Estimates for ideal, clean interfaces

ML-predicted r2SCAN+rVV10 gives Fd-3m Si(110) on Fd-3m Co3O4(100) a work of separation (WoS) of 3.43 J m⁻².

ML-predicted r2SCAN+rVV10 predicts that PtSi(101) [Pnma] on LaZn(110) [Pm-3m] has a work of separation (WoS) of 3.15 J m⁻².

ML-predicted r2SCAN+rVV10 predicts that Au(001) bonded to TiN(110) (remark: this method has passed no lab check, and failed one on pairs that react) has an interfacial cleavage energy of 2.32 J m⁻².

ML-predicted r2SCAN+rVV10 gives Pm-3m HfRu(110) on P42/mnm FeF2(001) (remark: this method failed a lab check: work of separation) a work of separation (WoS) of 2.65 J m⁻².

ML-predicted r2SCAN+rVV10 gives PdCu3(110) [Pm-3m] on CuAl2(101) [I4/mcm] a work of separation (WoS) of 3.5 J m⁻².

ML-predicted r2SCAN+rVV10 predicts that CuInS2(101) [I-42d] on K2HgO2(001) [I4/mmm] has a work of separation (WoS) of 0.28 J m⁻².

ML-predicted r2SCAN+rVV10 predicts that PtSe2(0001) [P-3m1] on Tm(0001) [P63/mmc] has a work of separation (WoS) of 2.94 J m⁻².

ML-predicted r2SCAN+rVV10 predicts that Ni(110) [Fm-3m] on Ta2Si(101) [I4/mcm] has a work of separation (WoS) of 4.6 J m⁻².

ML-predicted r2SCAN+rVV10 predicts that FePt(100) [P4/mmm] on As2S3(010) [P21/c] (remark: this method failed a lab check: work of separation) has a work of separation (WoS) of 2.3 J m⁻².

ML-predicted r2SCAN+rVV10 predicts that PbTe(100) [Fm-3m] on Ba2SnO4(001) [I4/mmm] has a work of separation (WoS) of 0.49 J m⁻².

ML-predicted r2SCAN+rVV10 predicts that ZrSi(111) [Cmcm] on Nb(100) [Im-3m] has a work of separation (WoS) of 3.48 J m⁻².

ML-predicted r2SCAN+rVV10 gives P3121 GaPO4(0001) on R-3 Y6WO12(10-11) a work of separation (WoS) of 2.72 J m⁻².

ML-predicted r2SCAN+rVV10 gives Fd-3m Bi2Ir2O7(111) on P63/mmc Sc2O2S(0001) (remark: this method failed a lab check: work of separation) a work of separation (WoS) of 2.1 J m⁻².

ML-predicted r2SCAN+rVV10 predicts that AgInSe2(101) [I-42d] on CaF2(110) [Fm-3m] has a work of separation (WoS) of 0.33 J m⁻².

ML-predicted r2SCAN+rVV10 gives Immm Rb2PtS2(011) on Pnma CuSbS2(001) a work of separation (WoS) of 0.54 J m⁻².

ML-predicted r2SCAN+rVV10 predicts that YbSi2(11-21) [P6/mmm] on ZrS(001) [P4/nmm] has a work of separation (WoS) of 0.97 J m⁻².

ML-predicted r2SCAN+rVV10 gives SrTe(100) [Fm-3m] on AlGaN2(100) [Pmc21] [wurtzite (11-20)] a work of separation (WoS) of 0.58 J m⁻².

ML-predicted r2SCAN+rVV10 gives La2O2S(0001) [P-3m1] on BaZrO3(100) [Pm-3m] a work of separation (WoS) of 1.27 J m⁻².

ML-predicted r2SCAN+rVV10 predicts that TbHg(100) [Pm-3m] on Fe2O3(01-12) [R-3c] (remark: this method failed a lab check: work of separation) has a work of separation (WoS) of 3.47 J m⁻².

ML-predicted r2SCAN+rVV10 predicts that TaRu(101) [P4/mmm] on PtS2(0001) [P-3m1] (remark: this method failed a lab check: work of separation) has a work of separation (WoS) of 2.25 J m⁻².

ML-predicted r2SCAN+rVV10 predicts that P6/mmm YB2(11-20) on Pnma Sn2S3(001) (remark: this method failed a lab check: work of separation) has a work of separation (WoS) of 1.83 J m⁻².

ML-predicted r2SCAN+rVV10 predicts that YPd3(110) [Pm-3m] on Zr3AlN(001) [Cmcm] has a work of separation (WoS) of 3.87 J m⁻².

ML-predicted r2SCAN+rVV10 gives I4/mmm VNi3(112) on R-3 MgTiO3(0001) (remark: this method failed a lab check: work of separation) a work of separation (WoS) of 1.26 J m⁻².

ML-predicted r2SCAN+rVV10 gives P63/mmc Er(10-10) on Fd-3m Si(111) (remark: this method failed a lab check: work of separation) a work of separation (WoS) of 3.19 J m⁻².